Machine-learning estimates, not calculations

compound	symmetry	case	method	remark	result
monoclinic ZrO₂	-	(In_Zr + Sc_Zr) complex	surrogate HSE06	shallow levels aren't counted	ε(0/2-) − E_v 1.17 eV
diamond cubic Si	Fd-3m	Al on Si's site next to Ga on Si's site	estimated HSE06	shallow levels aren't counted	ε(0/-) − E_v 0.41 eV
wurtzite AlN	-	(C_N + Cd_Al) complex	surrogate HSE06	shallow levels aren't counted	ε(-/2-) − E_v 3.02 eV
rock salt MgO	-	(Y_Mg + Clᵢ) complex	surrogate HSE06	shallow levels aren't counted	ε(+/0) − E_v 3.75 eV
4H-SiC	-	(Bi_C + Sn_Si) complex	ML-predicted HSE06	shallow levels aren't counted	ε(+/-) − E_v 2.5 eV
h-boron nitride	P6₃/mmc	Mg substitutional on B next to a Cu substitutional on B	surrogate HSE06	shallow levels aren't counted	ε(2-/3-) − E_v 4.41 eV
zircon-type HfSiO₄	-	(v_Si + v_Si) complex	surrogate HSE06	shallow levels aren't counted	ε(2-/4-) − E_v 3.4 eV
wurtzite GaN	P6₃mc	(Hf_Ga + Beᵢ) complex	ML-HSE06	shallow levels aren't counted	ε(3+/+) − E_v 2.84 eV
alpha-Al₂O₃	R3̄c	(Zn_Al + Liᵢ) complex	ML-HSE06	shallow levels aren't counted	ε(0/2-) − E_v 7.85 eV
low quartz (SiO₂)	-	(Cuᵢ + Cuᵢ) complex	ML-HSE06	shallow levels aren't counted	ε(3+/2+) − E_v 0.9 eV
anatase TiO₂	I4₁/amd	(La_Ti + Feᵢ) complex	surrogate HSE06	shallow levels aren't counted	ε(4+/3+) − E_v 0.57 eV
ferroelectric orthorhombic HfO₂	-	(As_Hf + Oᵢ) complex	estimated HSE06	shallow levels aren't counted	ε(3-/5-) − E_v 5.15 eV
cubic diamond (C)	-	(Crᵢ + Liᵢ) complex	ML-HSE06	shallow levels aren't counted	ε(2+/+) − E_v 2.08 eV
β-Ga2O3	C2/m	Hf on Ga's site next to interstitial vanadium (V, which isn't a vacancy)	surrogate HSE06	shallow levels aren't counted	ε(2+/+) − E_v 3.48 eV
diamond-cubic Ge	Fd3̄m	(Bi_Ge + Liᵢ) complex	ML-estimated HSE06	shallow levels aren't counted	ε(2+/0) − E_v 0.58 eV
HfZrO₄	Pc	(As_Hf + As_O) complex, ordered alloy	estimated HSE06	shallow levels aren't counted	ε(6+/4+) − E_v 1.47 eV
2H-MoS2	P63/mmc	Ga on Mo's site next to N on S's site	estimated HSE06	shallow levels aren't counted	ε(0/-) − E_v 0.27 eV
zinc-blende GaAs	F-43m	N on As's site next to interstitial Cl	estimated HSE06	shallow levels aren't counted	ε(+/0) − E_v 0.79 eV
c-BAs	-	(C_B + Mnᵢ) complex	surrogate HSE06	shallow levels aren't counted	ε(+/0) − E_v 0.57 eV
wurtzite ZnO	P6₃mc	(Ge_Zn + Hf_Zn) complex	ML-HSE06	shallow levels aren't counted	ε(4+/2+) − E_v 1.48 eV
rutile SnO₂	P4₂/mnm	pair made of a P-on-O substitution and interstitial vanadium	estimated HSE06	shallow levels aren't counted	ε(4+/2+) − E_v 0.92 eV
β-Si₃N₄	P6₃/m	(Li_Si + Y_Si) complex	ML-predicted HSE06	shallow levels aren't counted	ε(2-/3-) − E_v 2.77 eV
InGaZnO4	P2/m	Be on Zn's site next to W on Zn's site, an ordered alloy	ML-predicted HSE06	shallow levels aren't counted	ε(4+/3+) − E_v 1.61 eV
CuAu-type InGaAs₂	-	(Cl_As + S_As) complex, ordered alloy	ML-estimated HSE06	shallow levels aren't counted	ε(3+/+) − E_v 0.24 eV